Machine-learning estimates, not calculations

Within surrogate r²SCAN+rVV10, Pm3̄m MgPd(111) on R3̄c ferric oxide (0001) (remark: this method failed a lab check: work of separation) is found to have a work of separation of 2.9 J/m². Fm3̄m copper(110) on Fm3̄m manganese sulfide (100) was studied in surrogate r²SCAN+rVV10 (remark: this method failed a lab check: work of separation), where its work of separation equals 1.6 J/m². Fm3̄m cobalt disilicide (111) on Fm3̄m scandium nitride (100) was studied in surrogate r²SCAN+rVV10 (remark: this method failed a lab check: work of separation), where its work of separation equals 1.7 J/m². Pnma YAlO3(100) on P42/mnm GeO2(110) was studied in surrogate r²SCAN+rVV10, where its work of separation equals 1 J/m².